Estimates for ideal, clean interfaces

Compound, Functional, Remark, Work of separation [J/m²]
rhombohedral GaF3(01-12) with a bcc Na(110) overlayer, ML-estimated r2SCAN+rVV10, this method failed a lab check: work of separation, 1.82
P63mc CdS(0001)A on P-62m CaAgAs(10-10), ML-estimated r2SCAN+rVV10, -, 1.25